Surrogate-model predictions

[ML-HSE06 hybrid DFT] bixbyite In2O3 (Ia-3), N_O-Cl_O associate: binding energy (positive means attraction) for Cl_O⁺ + N_O⁻ ⇌ (Cl_O-N_O)⁰ = 0.59 eV
[estimated r2SCAN meta-GGA] α-quartz SiO2, Sb hopping between interstitial positions, charge state +1: migration barrier = 0.6 eV
[surrogate HSE06 hybrid DFT] monoclinic Ga2O3, v_Ga-Ca_Ga associate: binding energy (positive means attraction) for Ca_Ga⁻ + v_Ga⁻ ⇌ (Ca_Ga-v_Ga)²⁻ = 0.02 eV
[estimated HSE06 hybrid DFT] 3C-SiC (F-43m), P on Si's site next to interstitial K: binding energy (positive means attraction) for P_Si⁺ + K_i⁺ ⇌ (P_Si-K_i)²⁺ = -0.51 eV
[ML-estimated HSE06 hybrid DFT] gallium phosphide (GaP), H_i-Cl_i associate: binding energy (positive means attraction) for Fermi level at the conduction band minimum = 0.06 eV
[ML-HSE06 hybrid DFT] monoclinic HfO2, Co_i-Mg_Hf associate (remark: shallow levels aren't counted): transition level ε(2-/-) measured down from the CBM = 1.07 eV
[estimated r2SCAN meta-GGA] corundum Al2O3, v_Al-mediated C_Al diffusion, charge state -2: migration barrier = 2.36 eV
[estimated HSE06 hybrid DFT] monoclinic ZrO2, W_Zr-Ca_Zr associate: binding energy (positive means attraction) for Ca_Zr²⁻ + W_Zr⁻ ⇌ (Ca_Zr-W_Zr)³⁻ = -0.25 eV
[estimated HSE06 hybrid DFT] Si, Fe_i-v_Si associate: binding energy (positive means attraction) for v_Si⁰ + Fe_i⁺ ⇌ (v_Si-Fe_i)⁺ = 1.51 eV
[ML-HSE06 hybrid DFT] wurtzite GaN (P63mc), interstitial H next to interstitial vanadium (V, which isn't a vacancy): binding energy (positive means attraction) for H_i⁺ + vanadium_i⁺ ⇌ (H_i-vanadium_i)²⁺ = 0.66 eV
[ML-HSE06 hybrid DFT] cubic Y2O3 (Ia-3), Zr_Y-Zn_Y associate: binding energy (positive means attraction) for Zn_Y⁰ + Zr_Y⁺ ⇌ (Zn_Y-Zr_Y)⁺ = 0.29 eV
[ML-HSE06 hybrid DFT] 2H-WSe2 (P63/mmc), Ge on W's site next to Nb on W's site: binding energy (positive means attraction) for Ge_W⁰ + Nb_W⁻ + h⁺ ⇌ (Ge_W-Nb_W)⁰ = -0.02 eV
[ML-estimated HSE06 hybrid DFT] wurtzite BeO (P63mc), Sr on Be's site next to Zr on Be's site: binding energy (positive means attraction) for Sr_Be²⁻ + Zr_Be²⁻ ⇌ (Sr_Be-Zr_Be)⁴⁻ = 0.72 eV
[estimated HSE06 hybrid DFT] aluminum nitride (AlN), K_Al-Fe_Al associate: binding energy (positive means attraction) for Fe_Al⁰ + K_Al⁻ ⇌ (Fe_Al-K_Al)⁻ = 0.59 eV
[ML-estimated HSE06 hybrid DFT] rutile GeO2, Se_O-In_Ge associate (remark: shallow levels aren't counted): transition level ε(-/0) measured from the VBM = 1.55 eV
[ML-HSE06 hybrid DFT] rutile SnO2 (P4_2/mnm), Si_Sn-Nb_Sn associate (remark: shallow levels aren't counted): transition level ε(+/2+) measured from the VBM = 0.22 eV